Predictions of a model fitted to DFT for possibly hypothetical materials:

BaTm2O4 (Cmcm), Zn on Tm's site
functional: an ML model of the study of a defect (r2SCAN, against HSE06's band edges, with one trapped carrier's self-interaction removed)
remark: further charges may be stable
E$_{f}$(defect) at E$_{F}$ = (E$_{V}$ + E$_{C}$)/2 for the most favorable chemical potentials: 0.63 eV

orthorhombic Cd$_{7}$MgS$_{8}$ (Pnnm, No. 58), $\mathrm{Li_{Mg}}$ center, under the most favorable growth conditions for the defect
functional: ML-r2SCAN+rVV10 with HSE06 band edges
remark: further charges may be stable
formation energy with the Fermi level at midgap: 0.31 eV

GaSb (F-43m), Sn on Sb's site, in the growth that favours it most
functional: ML-r2SCAN+rVV10 with HSE06 band edges
remark: further charges may be stable
formation energy with the Fermi level at midgap: 0.04 eV

orthorhombic RaNi$_{2}$O$_{3}$ (Immm, No. 71), $\mathrm{N_{O}}$ center, under the most favorable growth conditions for the defect
functional: ML-r2SCAN with HSE06 band edges
remark: further charges may be stable
formation energy with the Fermi level at midgap: 2.09 eV

monoclinic Sn$_{15}$GeS$_{32}$ (P2/c, No. 13), $\mathrm{Au_{Sn}}$ center
functional: an ML model of the study of a defect (r2SCAN+rVV10, against HSE06's band edges)
remark: further charges may be stable
E$_{f}$(defect) at E$_{F}$ = (E$_{V}$ + E$_{C}$)/2 for the most favorable chemical potentials: 1.41 eV

triclinic LiZn$_{3}$InS$_{5}$ (P1, No. 1), $\mathrm{V_{In}}$ center, under the most favorable growth conditions for the defect
functional: ML-r2SCAN with HSE06 band edges
remark: further charges may be stable
formation energy with the Fermi level at midgap: 2.61 eV

tetragonal PdGa$_{2}$Se$_{4}$ (P4$_{2}$/mnm, No. 136), $\mathrm{Ag_{Ga}}$ center, under the most favorable growth conditions for the defect
functional: ML-r2SCAN+rVV10 with HSE06 band edges
remark: further charges may be stable
formation energy with the Fermi level at midgap: 0.93 eV

ZnSi(BO3)2 (P21/m), O vacancy, in the growth that favours it most
functional: ML-r2SCAN with HSE06 band edges
remark: further charges may be stable
formation energy with the Fermi level at midgap: 2.14 eV

rhombohedral InGaSe$_{2}$ (R3m, No. 160), $\mathrm{Mg_{Se}}$ center, under the most favorable growth conditions for the defect
functional: ML-r2SCAN+rVV10 with HSE06 band edges
remark: further charges may be stable
formation energy with the Fermi level at midgap: 2.26 eV

triclinic CuGa$_{2}$Ge$_{2}$O$_{8}$ (P$\bar{1}$, No. 2), $\mathrm{Ga_{Cu}}$ center, under the most favorable growth conditions for the defect
functional: ML-r2SCAN with HSE06 band edges
remark: further charges may be stable
formation energy with the Fermi level at midgap: 0.73 eV

polar orthorhombic zirconia, $\mathrm{H_{i}}$ center
functional: an ML model of the study of a defect (r2SCAN, against HSE06's band edges)
remark: further charges may be stable
E$_{f}$(defect) at E$_{F}$ = (E$_{V}$ + E$_{C}$)/2 for the most favorable chemical potentials: 0.99 eV

orthorhombic FrBa$_{3}$Sb$_{2}$S$_{7}$ (I222, No. 23), $\mathrm{S_{i}}$ center, under the most favorable growth conditions for the defect
functional: ML-r2SCAN with HSE06 band edges
remark: further charges may be stable
formation energy with the Fermi level at midgap: 0.48 eV

orthorhombic CsNbB$_{2}$O$_{6}$ (Pmn2$_{1}$, No. 31), $\mathrm{Rh_{Nb}}$ center, under the most favorable growth conditions for the defect
functional: ML-r2SCAN with HSE06 band edges
remark: further charges may be stable
formation energy with the Fermi level at midgap: 1.49 eV

monoclinic Sr$_{6}$Bi$_{2}$AsP (P2$_{1}$/c, No. 14), $\mathrm{V_{As}}$ center, under the most favorable growth conditions for the defect
functional: ML-r2SCAN+rVV10 with HSE06 band edges
remark: further charges may be stable
formation energy with the Fermi level at midgap: 1.12 eV

chalcopyrite silver indium telluride, $\mathrm{As_{Te}}$ center, under the most favorable growth conditions for the defect
functional: ML-r2SCAN+rVV10 with HSE06 band edges
remark: further charges may be stable
formation energy with the Fermi level at midgap: 0.58 eV

tetragonal MgCdSe$_{2}$ (P$\bar{4}$m2, No. 115), $\mathrm{Cu_{Cd}}$ center
functional: an ML model of the study of a defect (r2SCAN+rVV10, against HSE06's band edges, with one trapped carrier's self-interaction removed)
remark: further charges may be stable
E$_{f}$(defect) at E$_{F}$ = (E$_{V}$ + E$_{C}$)/2 for the most favorable chemical potentials: 0.58 eV

hexagonal SrAgP (P6$_{3}$/mmc, No. 194), $\mathrm{O_{P}}$ center, under the most favorable growth conditions for the defect
functional: ML-r2SCAN with HSE06 band edges
remark: further charges may be stable
formation energy with the Fermi level at midgap: 3.16 eV

monoclinic BaNa$_{4}$NpNi$_{3}$Se$_{9}$ (C2/c, No. 15), $\mathrm{V_{Se}}$ center
functional: an ML model of the study of a defect (r2SCAN+rVV10, against HSE06's band edges)
remark: further charges may be stable
E$_{f}$(defect) at E$_{F}$ = (E$_{V}$ + E$_{C}$)/2 for the most favorable chemical potentials: 1.25 eV

monoclinic Cs$_{2}$ThS$_{3}$ (C2/m, No. 12), $\mathrm{Y_{Th}}$ center
functional: an ML model of the study of a defect (r2SCAN+rVV10, against HSE06's band edges)
remark: further charges may be stable
E$_{f}$(defect) at E$_{F}$ = (E$_{V}$ + E$_{C}$)/2 for the most favorable chemical potentials: 0.10 eV

La2YTa3O12 (C2/c), Nb on O's site
functional: an ML model of the study of a defect (r2SCAN, against HSE06's band edges)
remark: further charges may be stable
E$_{f}$(defect) at E$_{F}$ = (E$_{V}$ + E$_{C}$)/2 for the most favorable chemical potentials: 2.19 eV

monoclinic scandium(III) sulfide (C2/m, No. 12), $\mathrm{Al_{Sc}}$ center, under the most favorable growth conditions for the defect
functional: ML-r2SCAN with HSE06 band edges
remark: further charges may be stable
formation energy with the Fermi level at midgap: 0.39 eV

ZnGaAsTe (P-1), As on Te's site
functional: an ML model of the study of a defect (r2SCAN+rVV10, against HSE06's band edges)
remark: further charges may be stable
E$_{f}$(defect) at E$_{F}$ = (E$_{V}$ + E$_{C}$)/2 for the most favorable chemical potentials: -0.16 eV

monoclinic Ba$_{10}$Ca$_{4}$Bi$_{2}$AsP$_{7}$ (C2/m, No. 12), $\mathrm{Pb_{P}}$ center, under the most favorable growth conditions for the defect
functional: ML-r2SCAN+rVV10 with HSE06 band edges
remark: further charges may be stable
formation energy with the Fermi level at midgap: 0.92 eV

tetragonal Ba$_{2}$HgMoO$_{6}$ (I4/m, No. 87), $\mathrm{O_{i}}$ center, under the most favorable growth conditions for the defect
functional: ML-r2SCAN with HSE06 band edges
remark: further charges may be stable
formation energy with the Fermi level at midgap: 2.16 eV

tetragonal silver gallium sulfide (I$\bar{4}$2d, No. 122), $\mathrm{Sr_{Ga}}$ center, under the most favorable growth conditions for the defect
functional: ML-r2SCAN with HSE06 band edges
remark: further charges may be stable
formation energy with the Fermi level at midgap: 1.84 eV

orthorhombic barium zincate (Pnma, No. 62), $\mathrm{C_{O}}$ center, under the most favorable growth conditions for the defect
functional: ML-r2SCAN with HSE06 band edges
remark: further charges may be stable
formation energy with the Fermi level at midgap: 4.38 eV

tetragonal ZnIn$_{2}$SnAs$_{4}$ (I$\bar{4}$2m, No. 121), $\mathrm{H_{i}}$ center
functional: an ML model of the study of a defect (r2SCAN+rVV10, against HSE06's band edges)
remark: further charges may be stable
E$_{f}$(defect) at E$_{F}$ = (E$_{V}$ + E$_{C}$)/2 for the most favorable chemical potentials: 1.38 eV

BaSnF6 (R-3), Hf on Sn's site, in the growth that favours it most
functional: ML-r2SCAN with HSE06 band edges
remark: further charges may be stable
formation energy with the Fermi level at midgap: -0.18 eV

cubic In$_{3}$GaAs$_{4}$ (P$\bar{4}$3m, No. 215), $\mathrm{As_{Ga}}$ center, under the most favorable growth conditions for the defect
functional: ML-r2SCAN with HSE06 band edges
remark: further charges may be stable
formation energy with the Fermi level at midgap: 1.09 eV

cubic strontium telluride (Fm$\bar{3}$m, No. 225), $\mathrm{Li_{Sr}}$ center, under the most favorable growth conditions for the defect
functional: ML-r2SCAN+rVV10 with HSE06 band edges
remark: further charges may be stable
formation energy with the Fermi level at midgap: 0.34 eV

cubic zirconium tungstate (P2$_{1}$3, No. 198), $\mathrm{N_{O}}$ center
functional: an ML model of the study of a defect (r2SCAN, against HSE06's band edges)
remark: further charges may be stable
E$_{f}$(defect) at E$_{F}$ = (E$_{V}$ + E$_{C}$)/2 for the most favorable chemical potentials: 3.09 eV

orthorhombic scandium oxychloride (Pmmn, No. 59), $\mathrm{Mg_{Sc}}$ center, under the most favorable growth conditions for the defect
functional: ML-r2SCAN+rVV10 with HSE06 band edges
remark: further charges may be stable
formation energy with the Fermi level at midgap: 0.33 eV